Estimated by a model fitted to DFT

| crystal | theory | remark | ideal work of separation (W_sep) [J m-2] |
|---|---|---|---|
| MgAg(100) (Pm-3m)/SrMg(110) (Pm-3m) interface | estimated r²SCAN+rVV10 | - | 1.7 |
| Zr5Te6(11-20) (P-3m1)/Rb2PbCl6(110) (Fm-3m) interface | estimated r²SCAN+rVV10 | this method failed a lab check: work of separation | 1.7 |
| P4/mbm Nb3Si2(110) on Amm2 BaTiO3(010) | estimated r²SCAN+rVV10 | this method failed a lab check: work of separation | 2 |
| Pt(111) (Fm-3m)/LaBi(100) (Fm-3m) interface | estimated r²SCAN+rVV10 | - | 2.6 |